{"compound": "crystalline Ta3Pb in contact with a-ZrO2, interfacial oxygen 7 nm⁻²", "method": "ML-r2SCAN", "remark": "a learned potential made the glass; this method failed a lab check", "effective work function [eV]": 3.92}
{"compound": "amorphous (BaO)0.44(WO3)0.36(HfO2)0.2", "method": "ML-r2SCAN", "remark": "a learned potential made the glass", "static dielectric constant": 11.7}
{"compound": "Cmc21 Zn2PN3(100) on P3121 GeO2(10-10)", "method": "ML-r2SCAN+rVV10 with HSE06 band edges", "valence-band edge of Zn2PN3 above that of GeO2 [eV]": 2.09}
{"compound": "A15 W", "system": "dilute solid solution of zinc", "method": "ML-r2SCAN", "solution energy referenced to the solute's elemental chemical potential [eV]": 0.99}